Estimated by a model fitted to DFT

film of CoSi(100) on Ba5Sb4(100)
functional: ML-r²SCAN+rVV10
remark: this method failed a lab check: work of separation
work of interfacial separation: 1.69 J m⁻²

Fm-3m ZrB12(100) on Pnma Ca2Ge(001)
functional: ML-r²SCAN+rVV10
remark: this method failed a lab check: work of separation
work of interfacial separation: 2.15 J m⁻²

P21/c LaTaO4(100) on R-3m NaScO2(0001)
functional: ML-r²SCAN+rVV10
work of interfacial separation: 1.28 J m⁻²

film of Lu(10-10) on PdSi(011)
functional: ML-r²SCAN+rVV10
work of interfacial separation: 4.07 J m⁻²

film of TiGe2(111) on HfS2(0001)
functional: ML-r²SCAN+rVV10
remark: this method failed a lab check: work of separation
work of interfacial separation: 0.38 J m⁻²

Fm-3m Cs2SnCl6(110) on Pbcn Rh2O3(010)
functional: ML-r²SCAN+rVV10
work of interfacial separation: 0.57 J m⁻²

Pnma NdRhO3(100) on Fm-3m CdF2(110)
functional: ML-r²SCAN+rVV10
work of interfacial separation: 1.62 J m⁻²

film of ZnTe(100) on ZnCl2(010)
functional: ML-r²SCAN+rVV10
work of interfacial separation: 0.75 J m⁻²

P4/mmm PdHg(101) on P63/mmc MnAs(10-10)
functional: ML-r²SCAN+rVV10
work of interfacial separation: 1.51 J m⁻²

F-43m NiMnSb(110) on P21/m Nb2Se3(10-1)
functional: ML-r²SCAN+rVV10
work of interfacial separation: 0.99 J m⁻²

film of SrSn(010) on Ti6O(0001)
functional: ML-r²SCAN+rVV10
work of interfacial separation: 1.54 J m⁻²

I4/mmm Bi2O2Se(101) on Fm-3m SnTe(111)
functional: ML-r²SCAN+rVV10
work of interfacial separation: 0.39 J m⁻²

film of AlB2-type YSi2(11-20) on TaTe2(20-1)
functional: ML-r²SCAN+rVV10
work of interfacial separation: 0.65 J m⁻²

film of LuMg(100) on CaZrO3(100)
functional: ML-r²SCAN+rVV10
remark: this method failed a lab check: work of separation
work of interfacial separation: 2.03 J m⁻²

Pb(001) coating on paratellurite-structured TeO2(101)
functional: ML-r²SCAN+rVV10
remark: this method failed a lab check: a work of adhesion's change between two substrates
work of separation (WoS): 0.37 J m⁻²

film of CdZnTe2(112) [zincblende (110)] on BaBiO3(010)
functional: ML-r²SCAN+rVV10
work of interfacial separation: 0.95 J m⁻²

film of Ta3B2(100) on RuSb2(110)
functional: ML-r²SCAN+rVV10
remark: this method failed a lab check: work of separation
work of interfacial separation: 3.29 J m⁻²

film of Pt2Ge(10-10) on Ru(10-10)
functional: ML-r²SCAN+rVV10
work of interfacial separation: 4.15 J m⁻²

film of Hf2Ge(211) on CdO(100)
functional: ML-r²SCAN+rVV10
remark: this method failed a lab check: work of separation
work of interfacial separation: 2.57 J m⁻²

film of PrHg(100) on LuMg(110)
functional: ML-r²SCAN+rVV10
work of interfacial separation: 2.04 J m⁻²

P63/mmc CrSb(10-10) on Fm-3m YSe(100)
functional: ML-r²SCAN+rVV10
work of interfacial separation: 1.16 J m⁻²

P63/mcm Sc5Ge3(10-10) on Pnma CoB(210)
functional: ML-r²SCAN+rVV10
work of interfacial separation: 3.51 J m⁻²

film of Mo5Ge3(100) on SrSe(100)
functional: ML-r²SCAN+rVV10
remark: this method failed a lab check: work of separation
work of interfacial separation: 1.13 J m⁻²

Zn(0001) coating on Re-terminated rhenium diboride-structured ReB2(0001)
functional: ML-r²SCAN+rVV10
remark: this method has passed no lab check, and failed one on pairs that react
work of separation (WoS): 3.09 J m⁻²